Estimated by a model fitted to DFT

* Si (111) (Fd-3m) with a Ta5B6 (010) (Cmmm) overlayer: ML-estimated r2SCAN+rVV10 (remark: this method failed a lab check: work of separation) work per unit area to separate the interface into two free surfaces 3.5 J/m^2
* NbGa3 (001) (I4/mmm) with a Zr3Ge (100) (P42/n) overlayer: ML-estimated r2SCAN+rVV10 work per unit area to separate the interface into two free surfaces 3.3 J/m^2
* ZrO2 (100) (Pca21) with a Nb (100) (Im-3m) overlayer: ML-estimated r2SCAN+rVV10 (remark: this method failed a lab check: work of separation) work per unit area to separate the interface into two free surfaces 2.4 J/m^2
* InGaAs2 (112) (P-4m2) [zincblende (110)] with a CdS (110) (F-43m) overlayer: ML-estimated r2SCAN+rVV10 work per unit area to separate the interface into two free surfaces 1.3 J/m^2
* WSe2 (0001) (P63/mmc) with a K3P (10-10) (P63/mmc) overlayer: ML-estimated r2SCAN+rVV10 work per unit area to separate the interface into two free surfaces 0.3 J/m^2
* LaFeO3 (110) (Pnma) with a WC (11-20) (P-6m2) overlayer: ML-estimated r2SCAN+rVV10 (remark: this method failed a lab check: work of separation) work per unit area to separate the interface into two free surfaces 2.6 J/m^2
* ZnO (10-10) (P63mc) with an AlN (11-20) (P63mc) overlayer: ML-estimated r2SCAN+rVV10 work per unit area to separate the interface into two free surfaces 2.2 J/m^2
* P63/mmc LiO(10-10) on R-3m Ba2NF(01-12): ML-estimated r2SCAN+rVV10 work per unit area to separate the interface into two free surfaces 0.7 J/m^2
* I4/m Nb5Se4(110) on Im-3m K(110): ML-estimated r2SCAN+rVV10 work per unit area to separate the interface into two free surfaces 0.6 J/m^2
* Ag2ZnSiS4 (010) (Pc) with a TiW (111) (Fd-3m) [bcc (111)] overlayer: ML-estimated r2SCAN+rVV10 (remark: this method failed a lab check: work of separation) work per unit area to separate the interface into two free surfaces 2.3 J/m^2
* RbN3 (001) (I4/mcm) with a V (100) (Im-3m) overlayer: ML-estimated r2SCAN+rVV10 (remark: this method failed a lab check: work of separation) work per unit area to separate the interface into two free surfaces 1.9 J/m^2
* I-42d CuInSe2(110) on Imma BaPbO3(001): ML-estimated r2SCAN+rVV10 work per unit area to separate the interface into two free surfaces 1.3 J/m^2
* NiSb (10-10) (P63/mmc) with a Hf2S (0001) (P63/mmc) overlayer: ML-estimated r2SCAN+rVV10 work per unit area to separate the interface into two free surfaces 2.9 J/m^2
* TaGe2 (10-11) (P6222) with a LaH2 (111) (Fm-3m) overlayer: ML-estimated r2SCAN+rVV10 work per unit area to separate the interface into two free surfaces 2.2 J/m^2
* MgBr2 (0001) (P-3m1) with a PbTe (100) (Fm-3m) overlayer: ML-estimated r2SCAN+rVV10 work per unit area to separate the interface into two free surfaces 0.2 J/m^2
* ZrH2 (101) (I4/mmm) with a Nb2Se (001) (C2/m) overlayer: ML-estimated r2SCAN+rVV10 work per unit area to separate the interface into two free surfaces 1.4 J/m^2
* CaGa2As2 (10-14) (R-3m) with a Li2Te (111) (Fm-3m) overlayer: ML-estimated r2SCAN+rVV10 work per unit area to separate the interface into two free surfaces 0.6 J/m^2
* MgI2 (0001) (P-3m1) with an Ag3Sn (001) (Pmmn) overlayer: ML-estimated r2SCAN+rVV10 (remark: this method failed a lab check: work of separation) work per unit area to separate the interface into two free surfaces 0.3 J/m^2
* ZnIn2Se4 (100) (I-4) with a BaSnO3 (100) (Pm-3m) overlayer: ML-estimated r2SCAN+rVV10 work per unit area to separate the interface into two free surfaces 0.3 J/m^2
* P63/mmc Ta3AlC2(0001) on Pm-3m TaIr3(111): ML-estimated r2SCAN+rVV10 work per unit area to separate the interface into two free surfaces 5.8 J/m^2
* Sr3BiN (100) (Pm-3m) with a Cr (110) (Im-3m) overlayer: ML-estimated r2SCAN+rVV10 (remark: this method failed a lab check: work of separation) work per unit area to separate the interface into two free surfaces 1.7 J/m^2
* MgSe (100) (Fm-3m) with a TiAlN2 (001) (P4/mmm) [rock salt (100)] overlayer: ML-estimated r2SCAN+rVV10 (remark: this method failed a lab check: work of separation) work per unit area to separate the interface into two free surfaces 0.9 J/m^2
* Ga2O3 (100) (C2/m) with a Ni3P (110) (I-4) overlayer: ML-estimated r2SCAN+rVV10 (remark: this method failed a lab check: work of separation) work per unit area to separate the interface into two free surfaces 1.1 J/m^2
* P6/mmm TiB2(0001) on P63/mmc Cr2AlC(0001): ML-estimated r2SCAN+rVV10 work per unit area to separate the interface into two free surfaces 5.9 J/m^2